* NiTaVO$_6$ (C2/m), temperature: 300: ML-r2SCAN mean lattice thermal conductivity with one isotope of each element at 300 K by the Boltzmann equation in r2SCAN 4.6 W/(m K)
* MgCdP$_4$ (C222$_1$): ML-r²SCAN+rVV10 mean lattice thermal conductivity with one isotope of each element at 300 K by the Boltzmann equation in r2SCAN 4.2 W/(m K)
* BaLi$_2$O$_4$ (Cmmm), temperature: 300: ML-r2SCAN mean lattice thermal conductivity with one isotope of each element at 300 K by the Boltzmann equation in r2SCAN 3.9 W/(m K)
* Sn$_3$TeSe$_2$ (Pnma), temperature: 300: ML-r²SCAN+rVV10 mean lattice thermal conductivity with one isotope of each element at 300 K by the Boltzmann equation in r2SCAN 1.09 W/(m K)
* Ga$_2$Se$_2$S (C2/m), temp. 300 K: ML-r²SCAN+rVV10 isotopically pure lattice thermal conductivity 4.6 W/(m K)
* Na$_3$CrO$_4$ (P2$_1$), temp. 300 K: ML-r²SCAN+U isotopically pure lattice thermal conductivity 1.85 W/(m K)
* Pr$_2$ZrSe$_5$ (I$\bar{4}$3m), temp. 300 K: ML-r2SCAN isotopically pure lattice thermal conductivity 1.29 W/(m K)
* SrAuF$_6$ (P$\bar{1}$), temp. 300 K: ML-r2SCAN isotopically pure lattice thermal conductivity 1.81 W/(m K)
* Na$_2$Y$_2$Nb$_2$TeO$_{10}$ (P2$_1$/c), temp. 300 K: ML-r2SCAN isotopically pure lattice thermal conductivity 2.21 W/(m K)
* KSrN (Pnma), at 300 K: ML-r2SCAN isotopically pure lattice thermal conductivity 2.27 W/(m K)
* Sr$_2$CaTi$_3$O$_9$ (Fmm2), temp. 300 K: ML-r2SCAN isotopically pure lattice thermal conductivity 3.3 W/(m K)
* Li$_5$La$_4$Ge$_4$O$_{16}$F (C2), temp. 300 K: ML-r2SCAN isotopically pure lattice thermal conductivity 2.39 W/(m K)